Surrogate-model predictions

{"compound": "I4/mmm TiAl3(101)/P-6m2 LiPd(0001) interface", "method": "ML-predicted r2SCAN+rVV10", "separation work [J m-2]": 3.67}
{"compound": "P-3m1 HfS2(0001) on P21/m V2O5(001)", "method": "ML-predicted r2SCAN+rVV10", "separation work [J m-2]": 0.23}
{"compound": "R-3m B13C2(0001)/Fd-3m LaPt2(111) interface", "method": "ML-predicted r2SCAN+rVV10", "separation work [J m-2]": 4.16}
{"compound": "Pmmn CuTe(001) on F-43m AlAs(110)", "method": "ML-predicted r2SCAN+rVV10", "remark": "this method failed a lab check: work of separation", "separation work [J m-2]": 0.24}